the YSi (010) (CrB type)–Ni (111) interface was studied in ML-r2SCAN+rVV10 (remark: this method failed a lab check), where its ideal work of separation equals 3.0 J/m2.
tetragonal Cd4TeSeS2 [#82] (temperature: 300) was studied in ML-r2SCAN+rVV10, where its r2SCAN-BTE orientationally averaged lattice thermal conductivity at 300 K in the isotopically pure limit equals 4 W m-1 K-1.
The (110) surface of Np4Pd2Se [Immm] was studied in ML-r2SCAN+rVV10, where its surface energy σ equals 1.1 J/m2.
the LaPO<sub>4</sub> (010) (monazite type)–Rh (001) interface was studied in ML-r2SCAN+rVV10 with HSE06 band edges, where its Schottky barrier height for electrons equals 4.0 eV.
triclinic Ba<sub>4</sub>SnTeS<sub>4</sub> (010) [P1] was studied in ML-r2SCAN meta-GGA, where its surface energy σ equals 0.4 J/m2.
Si<sub>0.84</sub>La<sub>0.16</sub>O<sub>1.041</sub>N<sub>0.586</sub> glass was studied in ML-r2SCAN+rVV10 (remark: a learned potential made the glass), where its ρ equals 3.4 g cm⁻³.
Within ML-r2SCAN meta-GGA, SmBiO2Se [Cmcm] is found to have a rigidity modulus of 42 GPa.
Li on the In site in trigonal Li<sub>2</sub>InScO<sub>4</sub> [P-3m1] was studied in ML-HSE06 hybrid DFT (remark: further charges may be stable), where its (0/+) CTL above the VBM equals 0.6 eV.
KHgTaO4 [Pnma] was studied in ML-r2SCAN meta-GGA, where its predicted bandgap equals 2.6 eV.
Si/Se site exchange in tetragonal SiSe<sub>2</sub> [I-42d] (charge: 0) was studied in ML-r2SCAN+rVV10, where its formation energy of a pair of neighbouring anti-site defects equals 4.6 eV.
Gd6OsO12 [R-3] was studied in ML-r2SCAN meta-GGA (remark: without LO-TO splitting), where its highest-frequency Γ mode without LO–TO splitting equals 713 1/cm.
PbSn0.75Ti0.25O3/NaTaO3 on SrTiO3(001) was studied in an ML model of a dielectric-dependent hybrid + SOC (remark: this method failed a lab check), where its valence band offset E<sub>v</sub>(first layer) − E<sub>v</sub>(second layer) equals 1.0 eV.
A neutral W vacancy in W2AuP3 [P-6m2] (W-rich) was studied in ML-r2SCAN+rVV10, where its formation energy E<sub>f</sub> equals 3.0 eV.
Within ML-HSE06 hybrid DFT, Al on Si's site in NaLi3SiO4 [I41/a] (remark: further charges may be stable) is found to have a (−/0) CTL above the VBM of 1.4 eV.
Within ML-r2SCAN with HSE06 band edges, Be incorporated on the B sublattice in rhombohedral Ca<sub>3</sub>(BO<sub>3</sub>)<sub>2</sub> [R-3c] (growth conditions giving the lowest defect formation energy) (remark: further charges may be stable) is found to have a formation energy with the Fermi level at midgap of -0.1 eV.
monoclinic SrY<sub>2</sub>F<sub>8</sub> [C2/m] was studied in ML-HSE06 hybrid DFT, where its high-frequency dielectric constant equals 2.3.
Within an ML model of a dielectric-dependent hybrid + SOC, β-Al0.25In0.5Ga1.25O3/β-Ga2O3 on β-Ga2O3(001) (remark: this method failed a lab check) is found to have a conduction band offset E<sub>c</sub>(second layer) − E<sub>c</sub>(first layer) of 0.2 eV.
triclinic Rb<sub>10</sub>Ca<sub>12</sub>Zn<sub>18</sub>O<sub>35</sub> [P1] was studied in ML-HSE06 hybrid DFT, where its predicted bandgap equals 3.2 eV.
HfMo2O8 [P213] was studied in ML-r2SCAN meta-GGA, where its high-frequency dielectric constant ε<sub>∞</sub> (r2SCAN) equals 3.5.
tetragonal Nb<sub>5</sub>Te<sub>4</sub> (100)/cubic SrF<sub>2</sub> (111) was studied in ML-r2SCAN+rVV10 with HSE06 band edges (remark: this method failed a lab check), where its Schottky barrier height for electrons equals 3.4 eV.
Fe incorporated on the Zn sublattice in orthorhombic Be<sub>6</sub>Zn<sub>13</sub>Te<sub>8</sub>Se<sub>11</sub> [Fdd2] (growth conditions giving the lowest defect formation energy) was studied in ML-r2SCAN with HSE06 band edges (remark: further charges may be stable), where its formation energy with the Fermi level at midgap equals 0.3 eV.
Within ML-r2SCAN+rVV10, C7H5RbOS [C2/c] is found to have an electron band mass of 4 m_0.
Within ML-RPBE, hexagonal Sc<sub>6</sub>GaGe<sub>2</sub> (11-21) [P-62m] is found to have a RPBE ΔE<sub>ads</sub>(*H) of -1.1 eV.
tetragonal In<sub>4</sub>Bi<sub>3</sub>Te [I4/mmm] was studied in ML-r2SCAN meta-GGA, where its bulk resistivity at room temperature equals 26 μΩ·cm.
orthorhombic CeIrGeS [Amm2] was studied in ML-r2SCAN meta-GGA, where its ΔE<sub>f</sub> equals -1.3 eV per atom.
amorphous SiO2/HfO2 with an oxide layer of 75% Tl and 25% Be was studied in ML-r2SCAN meta-GGA (remark: a learned potential made the glass; this method failed a lab check; the HfO2 is largely crystalline), where its threshold-voltage change (ΔV<sub>TH</sub>) equals -1.03 V.
Within ML-r2SCAN+rVV10, amorphous Si43Se40S17 (remark: a learned potential made the glass) is found to have a Young's modulus (Y) of 22 GPa.
Within ML-r2SCAN meta-GGA, tetragonal TaFeNi<sub>2</sub> [P4/mmm] is found to have a bulk resistivity at room temperature of 19 μΩ·cm.
F incorporated on the Te sublattice in tetragonal AgAlTe<sub>2</sub> [I-42d] was studied in ML-HSE06 hybrid DFT (remark: further charges may be stable), where its (−/0) CTL above the VBM equals 1.1 eV.
tetragonal Ca<sub>8</sub>PbSn<sub>7</sub>F<sub>32</sub> [I4<sub>1</sub>/amd] was studied in ML-r2SCAN+U, where its predicted bandgap equals 3.9 eV.
Within ML-r2SCAN+U, orthorhombic CrWO<sub>4</sub> [Cmmm] is found to have an effective mass (holes) of 1.4 m_0.
tetragonal Ti<sub>3</sub>FeCo<sub>7</sub>Ge<sub>7</sub> [P-4m2] was studied in ML-r2SCAN meta-GGA, where its ΔE<sub>f</sub> equals -0.3 eV per atom.